Surrogate-model predictions

Formula & Theory & Remark & Work of separation [J m⁻²] \\
\hline
film of rhombohedral KNdTe$_2$(0001) on rhombohedral RbLuS$_2$(0001) & surrogate r2SCAN+rVV10 & - & 0.8 \\
film of cubic TbZn(100) on cubic HfMo$_2$(110) & surrogate r2SCAN+rVV10 & - & 3.7 \\
Cmcm VB(111) on P63mc BeO(10-10) & surrogate r2SCAN+rVV10 & this method failed a lab check: work of separation & 1 \\
film of cubic Pd$_3$Sn(111) on tetragonal NbTe$_4$(100) & surrogate r2SCAN+rVV10 & - & 1.2 \\
P-6m2 WC(11-20) on P6/mmm AlB2(10-11) & surrogate r2SCAN+rVV10 & - & 3.6 \\
film of cubic Xe(111) on hexagonal MoTe$_2$(0001) & surrogate r2SCAN+rVV10 & - & 0.2 \\
film of cubic NiSi$_2$(110) on tetragonal Bi$_2$MgO$_6$(110) & surrogate r2SCAN+rVV10 & this method failed a lab check: work of separation & 3.3 \\
film of cubic ScS(100) on cubic VFeSb(100) & surrogate r2SCAN+rVV10 & this method failed a lab check: work of separation & 1.7 \\
P63/mmc CuS(0001) on P63mc Ru7B3(0001) & surrogate r2SCAN+rVV10 & - & 3.2 \\
Pbam Ru5Si3(100) on Cmcm CaAg(010) & surrogate r2SCAN+rVV10 & - & 2.8 \\
film of cubic Co(111) on orthorhombic Fe$_3$C(010) & surrogate r2SCAN+rVV10 & - & 5.2 \\
film of tetragonal WSi$_2$(110) on cubic Pb(111) & surrogate r2SCAN+rVV10 & - & 1.7 \\